Estimates for ideal, clean interfaces

{"formula": "Ni (100) on a ZnTe (110) substrate", "xc": "estimated r²SCAN+rVV10", "remark": "this method failed a lab check: work of separation", "work of separation [J/m²]": 1.76}
{"formula": "hexagonal Co (0001) on a Na₃Sb (10-10) substrate", "xc": "estimated r²SCAN+rVV10", "remark": "this method failed a lab check: work of separation", "work of separation [J/m²]": 1.13}
{"formula": "Bi₂GeTe₄ (0001) on an AlP (110) substrate", "xc": "estimated r²SCAN+rVV10", "work of separation [J/m²]": 0.31}
{"formula": "Fm-3m TaN(100) on Pm-3n V3Ge(100)", "xc": "estimated r²SCAN+rVV10", "work of separation [J/m²]": 3.05}
{"formula": "MoSi₂ (101) on a Re (0001) substrate", "xc": "estimated r²SCAN+rVV10", "work of separation [J/m²]": 4.6}
{"formula": "P63/mmc Hf(0001) on P63/mmc Ti(10-10)", "xc": "estimated r²SCAN+rVV10", "work of separation [J/m²]": 4.03}
{"formula": "Pd (001) deposited on HfC (001)", "xc": "estimated r²SCAN+rVV10", "remark": "this method has passed no lab check, and failed one on pairs that react", "work of separation [J/m²]": 3.15}
{"formula": "PaIr₃ (110) on a ZnAl₂O₄ (110) substrate", "xc": "estimated r²SCAN+rVV10", "remark": "this method failed a lab check: work of separation", "work of separation [J/m²]": 2.2}
{"formula": "Ti (0001) deposited on K-terminated KMgF₃ (001)", "xc": "estimated r²SCAN+rVV10", "remark": "this method failed a lab check: a work of adhesion's change between two substrates", "work of separation [J/m²]": 0.52}
{"formula": "VB₂ (10-12) on a TmTl (100) substrate", "xc": "estimated r²SCAN+rVV10", "work of separation [J/m²]": 3.59}
{"formula": "Pd(001) on Si-ended RuSi(111) (caesium chloride structure)", "xc": "estimated r²SCAN+rVV10", "remark": "this method has passed no lab check, and failed one on pairs that react", "work of separation [J/m²]": 4.29}
{"formula": "Sr (001) deposited on O-terminated PtCoO₂ (0001)", "xc": "estimated r²SCAN+rVV10", "remark": "this method has passed no lab check, and failed one on pairs that react", "work of separation [J/m²]": 4.38}
{"formula": "Fm-3m CaS(100) on Fm-3m RbBr(100)", "xc": "estimated r²SCAN+rVV10", "work of separation [J/m²]": 0.26}
{"formula": "PrMg (110) on a K₂Te (110) substrate", "xc": "estimated r²SCAN+rVV10", "remark": "this method failed a lab check: work of separation", "work of separation [J/m²]": 0.61}
{"formula": "Hf₅Si₃ (10-10) on a ZrOS (110) substrate", "xc": "estimated r²SCAN+rVV10", "remark": "this method failed a lab check: work of separation", "work of separation [J/m²]": 2.61}
{"formula": "Pm-3m RuAl(100) on R-3m Bi4Se3(0001)", "xc": "estimated r²SCAN+rVV10", "work of separation [J/m²]": 3.08}
{"formula": "Ca₃SnO (110) on a CuInS₂ (101) substrate", "xc": "estimated r²SCAN+rVV10", "work of separation [J/m²]": 1.74}
{"formula": "TiSe (10-10) on a LaPt₂ (100) substrate", "xc": "estimated r²SCAN+rVV10", "work of separation [J/m²]": 1.69}
{"formula": "WB₂ (0001) on a HfH₂ (101) substrate", "xc": "estimated r²SCAN+rVV10", "work of separation [J/m²]": 3.86}
{"formula": "Fm-3m LaMg3(111) on Fm-3m ScSe(100)", "xc": "estimated r²SCAN+rVV10", "work of separation [J/m²]": 0.98}
{"formula": "Cs₂PtC₂ (10-10) on an InN (10-10) substrate", "xc": "estimated r²SCAN+rVV10", "work of separation [J/m²]": 0.63}
{"formula": "P4/mmm TaRu(110) on P6/mmm MgB2(0001)", "xc": "estimated r²SCAN+rVV10", "work of separation [J/m²]": 6.12}
{"formula": "Sc₃InN (110) on a MgF₂ (110) substrate", "xc": "estimated r²SCAN+rVV10", "remark": "this method failed a lab check: work of separation", "work of separation [J/m²]": 1.11}
{"formula": "Pm-3m SrTl(110) on I4/mmm Pt2Si(101)", "xc": "estimated r²SCAN+rVV10", "work of separation [J/m²]": 2.37}